{"formula": "SrHf9Ni3Au2S20", "sg": "P21/c", "xc": "ML-r²SCAN", "effective mass of electrons [m_0]": 1.5}
{"formula": "BaIn6", "sg": "Pm-3m", "xc": "ML-r²SCAN", "formation energy from the elements [eV atom⁻¹]": -0.3}
{"formula": "C17H17BrFBiO3", "sg": "P-1", "xc": "ML-r2SCAN+rVV10", "effective mass of electrons [m_0]": 6}
{"formula": "Mg5CaO6", "sg": "C2/m, monoclinic", "case": "(131) slab", "xc": "ML-r²SCAN", "surface formation energy [J/m²]": 0.9}
{"formula": "MgTeO4", "sg": "C2/c, monoclinic", "case": "temperature: 300", "xc": "ML-r²SCAN", "isotope-pure κ_ph at T = 300 K, averaged over directions (BTE, r2SCAN) [W/(m·K)]": 8}
{"formula": "monolayer PtTe2 on graphite", "xc": "ML-r2SCAN+rVV10", "ideal work of separation (unrelaxed) [J/m²]": 0.3}
{"formula": "BeTe(110)/VH2(111) junction", "xc": "ML-r2SCAN+rVV10", "remark": "this method failed a lab check", "work of separation W_sep [J/m²]": 0.8}
{"formula": "Sr3Zn14Ge3Bi2Au13", "sg": "I4mm, tetragonal", "xc": "ML-r²SCAN", "G [GPa]": 23}
{"formula": "Rh", "sg": "Fm-3m, cubic", "case": "dilute solid solution of germanium", "xc": "ML-r²SCAN", "enthalpy of solution from the pure element [eV]": -0.8}
{"formula": "CuS2(100)/Ta2O5(100) contact", "xc": "ML-r2SCAN+rVV10 with HSE06 band edges", "remark": "this method failed a lab check", "Schottky barrier height for electrons [eV]": 1.6}
{"formula": "Sc2NaAsS2", "sg": "R3m, rhombohedral", "xc": "ML-HSE06", "electronic contribution to the dielectric constant": 7.6}
{"formula": "non-crystalline Ge0.49N0.08H0.43 (ρ = 2.168 g/cm³)", "xc": "ML-r²SCAN", "remark": "a learned potential made the glass", "dielectric constant κ (static)": 15}
{"formula": "Rh2Pt9Ni9In4", "sg": "F-43m, cubic", "xc": "ML-HSE06", "predicted band gap E_g [eV]": 0.0}
{"formula": "amorphous In67Sr20B13 oxynitride with 55% N", "xc": "ML-r2SCAN with HSE06's shift", "remark": "a learned potential made the glass; this method failed a lab check", "predicted optical band gap E_g from the Tauc plot [eV]": 1.9}
{"formula": "amorphous Se74Hf26 oxide", "xc": "ML-r²SCAN", "remark": "a learned potential made the glass", "dielectric constant κ (static)": 10}
{"formula": "MgB9N", "sg": "R-3m, rhombohedral", "case": "O substituting for N, in the growth that favours it most", "xc": "ML-r2SCAN with HSE06 band edges", "remark": "further charges may be stable", "formation energy with the Fermi level at midgap [eV]": 0.2}